Formula & Space group & Method & Debye temperature [K] \\
\hline
Al$_{2}$GaCu$_{6}$As$_{6}$ & Cm, monoclinic & ML-r²SCAN & 296 \\
Cd$_{3}$Hg$_{3}$P$_{4}$Se$_{8}$S$_{8}$ & P$\bar{1}$, triclinic & ML-r²SCAN & 170 \\
Ba4Al4CdNi5 & P6/mmm & ML-r²SCAN & 195 \\
Be$_{5}$Pd$_{2}$N$_{4}$ & Cmce, orthorhombic & ML-r²SCAN & 676 \\